Estimated by a model fitted to DFT

According to ML-estimated hybrid DFT (HSE06), Be substituting for Si complexed with the vanadium interstitial in 3C-silicon carbide (space group F-43m, cubic) has an association energy (positive if bound) for Fermi level at the conduction band minimum of 2.38 eV.

According to estimated HSE06, the O_Al-Zn_Al pair in alpha-Al2O3 (remark: shallow levels aren't counted) has a transition level for -3/-4 relative to the VBM of 5.63 eV.

At the ML-predicted HSE06 level, the V_Hf-N_i complex in monoclinic HfO2 (space group P21/c) (remark: shallow levels aren't counted) shows a -2/-3 level relative to the VBM of 3.33 eV.

According to ML-HSE06, interstitial Na immediately neighbouring Zn occupying one Si site in Si-I has a fixed-charge binding energy (q = -1) of 1.12 eV.

According to ML-estimated HSE06, the nearest-neighbour pair of Li at a site normally held by Zr and In at a site normally held by Zr in monoclinic ZrO2 has a binding energy (positive if they attract) (between neutral defects) of 1.03 eV.

According to surrogate HSE06, the nearest-neighbour configuration of the Re-on-Si substitution and one Hf atom in place of a host Si atom in α-quartz SiO2 (space group P3221) has a binding energy (attraction positive) for Hf_Si(0) + Re_Si(+1) → Hf_Si–Re_Si(+1) of 0.26 eV.